M'-type gadolinium tantalate (001)/rhombohedral aluminum fluoride (011̄2) was studied in ML-r2SCAN+rVV10 (remark: this method failed a lab check), where its work of interfacial separation equals 1.46 J/m². Within ML-r2SCAN+rVV10, B1 lithium fluoride (100)/cubic gallium antimonide (100) (remark: this method failed a lab check) is found to have a work of interfacial separation of 0.23 J/m². orthorhombic LaRh(010)/β-BeO₂H₂(011), coincidence cell 3 was studied in ML-r2SCAN+rVV10 (remark: this method failed a lab check), where its work of interfacial separation equals 0.60 J/m². Within ML-r2SCAN+rVV10, P63/mmc Er(0001) on I4/mmm Mn3Ga(001) (remark: this method failed a lab check) is found to have a work of interfacial separation of 3.19 J/m². tetragonal tungsten disilicide (001)/orthorhombic calcium stannate (001) was studied in ML-r2SCAN+rVV10 (remark: this method failed a lab check), where its work of interfacial separation equals 2.75 J/m². Within ML-r2SCAN+rVV10, rhombohedral lithium cobalt oxide (101̄4)/wurtzite-kesterite Ag₂ZnSiS₄(010) (remark: this method failed a lab check) is found to have a work of interfacial separation of 0.71 J/m². Within ML-r2SCAN+rVV10, tetragonal scandium phosphate (100)/rhombohedral Bi₂GeTe₄(0001) (remark: this method failed a lab check) is found to have a work of interfacial separation of 0.29 J/m². Within ML-r2SCAN+rVV10, rhombohedral calcium hexafluoroplatinate (011̄2)/tetragonal yttrium phosphate (100) (remark: this method failed a lab check) is found to have a work of interfacial separation of 0.78 J/m². rhombohedral antimony(0001)/hexagonal ruthenium(101̄1) was studied in ML-r2SCAN+rVV10 (remark: this method failed a lab check), where its work of interfacial separation equals 2.59 J/m². hexagonal Ti₂AlC(0001)/hexagonal titanium monoselenide (101̄0) was studied in ML-r2SCAN+rVV10 (remark: this method failed a lab check), where its work of interfacial separation equals 3.01 J/m². Within ML-r2SCAN+rVV10, trigonal GST(0001)/trigonal BaMg₂Bi₂(0001) (remark: this method failed a lab check) is found to have a work of interfacial separation of 0.43 J/m². Within ML-r2SCAN+rVV10, orthorhombic nickel monosilicide (111)/cubic LaZn(110) (remark: this method failed a lab check) is found to have a work of interfacial separation of 3.11 J/m². Within ML-r2SCAN+rVV10, pyrite-type palladium diantimonide (100)/cubic lanthanum phosphide (100) (remark: this method failed a lab check) is found to have a work of interfacial separation of 0.94 J/m². Within ML-r2SCAN+rVV10, H-phase Ti₂AlN(0001)/orthorhombic phosphorus(010) (remark: this method failed a lab check) is found to have a work of interfacial separation of 3.26 J/m². R-3m HgIn(01-12) on P3221 SiO2(01-11) was studied in ML-r2SCAN+rVV10 (remark: this method failed a lab check), where its work of interfacial separation equals 0.90 J/m². α-W(100)/cubic potassium hexafluorosilicate (111) was studied in ML-r2SCAN+rVV10 (remark: this method failed a lab check), where its work of interfacial separation equals 0.32 J/m². monoclinic HgCdO₂(100)/cubic gallium arsenide (100), coincidence cell 2 was studied in ML-r2SCAN+rVV10 (remark: this method failed a lab check), where its work of interfacial separation equals 1.18 J/m². Within ML-r2SCAN+rVV10, cubic vanadium nitride (100)/tetragonal Si₃Ge(210) [diamond structure (310)] (remark: this method failed a lab check) is found to have a work of interfacial separation of 1.40 J/m². P-3m1 Mg3Sb2(0001) on Pm-3m CsPbBr3(110) was studied in ML-r2SCAN+rVV10 (remark: this method failed a lab check), where its work of interfacial separation equals 0.54 J/m². Within ML-r2SCAN+rVV10, bct indium(101)/orthorhombic chromium monoboride (111) (remark: this method failed a lab check) is found to have a work of interfacial separation of 2.00 J/m². Within ML-r2SCAN+rVV10, F-43m InP(110) on P4/nmm PrOBr(001) (remark: this method failed a lab check) is found to have a work of interfacial separation of 0.24 J/m². cubic strontium fluoride (110)/orthorhombic zinc orthostannate (101) [spinel (111)] was studied in ML-r2SCAN+rVV10 (remark: this method failed a lab check), where its work of interfacial separation equals 1.13 J/m². Within ML-r2SCAN+rVV10, Pnma Ca2Si(100) on R3m GeTe(11-20) (remark: this method failed a lab check) is found to have a work of interfacial separation of 1.42 J/m². Within ML-r2SCAN+rVV10, Fm-3m Au(100) on R-3m ScAlCO(10-11) (remark: this method failed a lab check) is found to have a work of interfacial separation of 1.96 J/m².